Machine-learning estimates for known or invented materials:

formula	symmetry	functional	Fermi velocity v_F (rms) [×10⁵ m/s]
Ag9CaZr2	Pmm2	ML-DFT-r2SCAN	3.8
Co3Pd5Rh15S9	Cmmm	ML-DFT-r2SCAN	2.3
Ca2GaIn12La2Pd	Amm2	ML-DFT-r2SCAN	5.8
Sr2Ni2Zn3	R-3m	ML-DFT-r2SCAN	4.7
B3Cr3H	Cmcm	ML-DFT-r2SCAN	2.2
Ga6Pt	I222	ML-DFT-r2SCAN	8
SrMnNb2N4	Cmcm	ML-DFT-r2SCAN	2.5
Y2MnCu2GeTe11	Cm	ML-DFT-r2SCAN	3.6